Estimated by a model fitted to DFT

Calculations on the HfRu(100) [Pm-3m]/PdSb2(110) [Pa-3] interface with ML-r2SCAN+rVV10 yield a work of separation of 3.39 J m-2.
Calculations on I41/amd MoB(001) on I-4 ZnIn2Te4(100) with ML-r2SCAN+rVV10 (remark: this method failed a lab check: work of separation) yield a work of separation of 1.21 J m-2.
Calculations on the VH2(111) [Fm-3m]/TaMoN(001) [P4/nmm] interface with ML-r2SCAN+rVV10 yield a work of separation of 1.65 J m-2.
With ML-r2SCAN+rVV10, we obtain for the Al(100) [Fm-3m]/Ti(0001) [P6_3/mmc] interface a work of separation of 3.77 J m-2.
Calculations on the Lu(10-10) [P6_3/mmc]/Ag4SiO4(111) [P4_2/n] interface with ML-r2SCAN+rVV10 (remark: this method failed a lab check: work of separation) yield a work of separation of 4.31 J m-2.
Calculations on I4/mcm W2B(101) on I-42m Cu2CdSiTe4(110) with ML-r2SCAN+rVV10 (remark: this method failed a lab check: work of separation) yield a work of separation of 2.41 J m-2.
Calculations on P-31m Ta2N(10-10) on I4/mmm TiAl3(112) with ML-r2SCAN+rVV10 yield a work of separation of 3.78 J m-2.
Calculations on the Cu(111) [Fm-3m]/PbS(100) [Fm-3m] interface with ML-r2SCAN+rVV10 (remark: this method failed a lab check: work of separation) yield a work of separation of 1.34 J m-2.
With ML-r2SCAN+rVV10, we obtain for I-42d MgGeAs2(100) on F-43m SiGe(110) a work of separation of 1.5 J m-2.
Calculations on the LaCd(111) [Pm-3m]/Cs2O(0001) [R-3m] interface with ML-r2SCAN+rVV10 (remark: this method failed a lab check: work of separation) yield a work of separation of 0.62 J m-2.
Calculations on the V6C5(0001) [P3_112]/Re(0001) [P6_3/mmc] interface with ML-r2SCAN+rVV10 yield a work of separation of 5.89 J m-2.
Calculations on the Ti2AlC(0001) [P6_3/mmc]/SmRh(100) [Pm-3m] interface with ML-r2SCAN+rVV10 yield a work of separation of 4.6 J m-2.
With ML-r2SCAN+rVV10, we obtain for the SrPd2(110) [Fd-3m]/SrO(100) [Fm-3m] interface (remark: this method failed a lab check: work of separation) a work of separation of 0.96 J m-2.
With ML-r2SCAN+rVV10, we obtain for the Pd2Si(0001) [P-62m]/La2Pd2O5(110) [P4_2/m] interface (remark: this method failed a lab check: work of separation) a work of separation of 1.71 J m-2.
Calculations on the Ti3SiC2(0001) [P6_3/mmc]/Pd4Se(001) [P-42_1c] interface with ML-r2SCAN+rVV10 yield a work of separation of 5.09 J m-2.
Calculations on the TiAl(110) [P4/mmm]/MoGe2(001) [Pnma] interface with ML-r2SCAN+rVV10 yield a work of separation of 3.16 J m-2.
With ML-r2SCAN+rVV10, we obtain for the FeNi3(110) [Pm-3m]/CoCr2O4(110) [Fd-3m] interface (remark: this method failed a lab check: work of separation) a work of separation of 1.8 J m-2.
Calculations on the RuO2(110) [P4_2/mnm]/HgCdTe2(001) [P-4m2] [zincblende (100)] interface with ML-r2SCAN+rVV10 (remark: this method failed a lab check: work of separation) yield a work of separation of 0.59 J m-2.
Calculations on P4/mmm TiAl(110) on Pmn21 AgCu2PS4(010) with ML-r2SCAN+rVV10 (remark: this method failed a lab check: work of separation) yield a work of separation of 2.15 J m-2.
Calculations on the LaGa2(0001) [P6/mmm]/Pd4S(110) [P-42_1c] interface with ML-r2SCAN+rVV10 yield a work of separation of 3.6 J m-2.
Calculations on Pt3Sn(111) on NaCl(001) (rock salt structure) with ML-r2SCAN+rVV10 (remark: this method failed a lab check: a work of adhesion's change between two substrates) yield a work of separation of 0.39 J m-2.
With ML-r2SCAN+rVV10, we obtain for Ga(010) on Mo2C(110) (remark: this method has passed no lab check, and failed one on pairs that react) a work of separation of 3.4 J m-2.
Calculations on the ZrSiS(001) [P4/nmm]/VB(111) [Cmcm] interface with ML-r2SCAN+rVV10 yield a work of separation of 1.5 J m-2.
With ML-r2SCAN+rVV10, we obtain for the PdHg(101) [P4/mmm]/Cu2HgSiSe4(010) [Pmn2_1] interface (remark: this method failed a lab check: work of separation) a work of separation of 0.84 J m-2.